Estimated by a model fitted to DFT

Compound	Functional	Remark	Separation work [J m-2]
Fm-3m PtIn2(110) on Fm-3m Ir(100)	ML-predicted r2SCAN+rVV10	-	3.58
P63/mmc Ta4AlC3(0001) on P-3m1 Mg3Nb6O11(0001)	ML-predicted r2SCAN+rVV10	this method failed a lab check: work of separation	1.6